Output of a DFT surrogate for real and hypothetical materials (not first-principles results).

- Ag2SrGeTeS3 (P1): ML-r2SCAN and r2SCAN+rVV10 optical permittivity ε_opt 7.07
- CdCs2BrCl3 (C2/m): ML-r2SCAN+rVV10 electron effective mass m* 0.49 m0
- alumina (Pbcn), Mn substitutional on Al (Mn_{Al}): ML-hybrid DFT (HSE06) (remark: further charges may be stable) (0/+1) CTL above the VBM 2.45 eV
- cubic CaS(100)/rhombohedral Th3N4(0001): ML-r2SCAN+rVV10 (remark: this method failed a lab check) W_sep 0.74 J/m²
- LiCu7Ge2Pd3O9 (C2), neutral O vacancy (V_{O}), O-rich growth conditions: ML-DFT (r2SCAN) formation energy 2.63 eV
- yttrium fluorosulfide (R3m), calculated at 300 K: ML-r2SCAN+rVV10 lattice thermal conductivity κ_l in the absence of isotopic disorder 6.5 W m⁻¹ K⁻¹
- amorphous Si44Sr32Fe24 oxide: ML-DFT (r2SCAN) (remark: a learned potential made the glass) static relative permittivity ε_r 9.1
- amorphous Si79La21 oxide: ML-r2SCAN with HSE06's shift (remark: a learned potential made the glass; this method failed a lab check) predicted Tauc band gap 6.58 eV
- PtFe3 (111) surface (Cmmm): ML-DFT (r2SCAN) work function φ 4.47 eV
- AlN(0001)/NbCrN interface: ML-r2SCAN with HSE06 band edges (remark: this method failed a lab check) electron barrier height 2.95 eV
- FePt3B2 (C2/m), (100) surface: ML-DFT (r2SCAN) surface energy 1.55 J/m²
- Lu2O3 (Pbcn), O migration by the vacancy mechanism, charge: -2, path: the easiest: ML-r2SCAN on a learned potential's paths migration energy 0.91 eV
- monolayer WSSe (Se side down) on Au(110): ML-r2SCAN+rVV10 W_ad (unrelaxed) 0.73 J/m²
- Ba8Sb4SeS (102) surface (I-4): ML-r2SCAN+rVV10 surface energy 0.62 J/m²
- Sn4Co3FeInGe2 (001) surface (Pmmm): ML-r2SCAN+rVV10 work function φ 4.40 eV
- MoInMnF6 (P-31c): ML-r2SCAN+U hole effective mass m_h* 2.49 m0